Cs2Ba3Sc8S16 (space group P-1); ML-DFT (r2SCAN); hole mass 1.1 m_e
UBrCl3 (space group C2/m); ML-r2SCAN+rVV10; hole mass 16 m_e
Sr2YGaCr2O7 (space group Ima2); ML-r2SCAN+U; hole mass 2.1 m_e
KCoBr3 (space group P6_3/mmc); ML-r2SCAN+U; hole mass 2.0 m_e
LaSc(BO3)2 (space group P2_1); ML-DFT (r2SCAN); hole mass 3.0 m_e
ThRePb4I4 (space group P-4m2); ML-r2SCAN+rVV10; hole mass 1.0 m_e
PaMoCl5 (space group C2/c); ML-DFT (r2SCAN); hole mass 14 m_e
C6H16N2O10Te2V2 (space group P1); ML-r2SCAN+rVV10; hole mass 5 m_e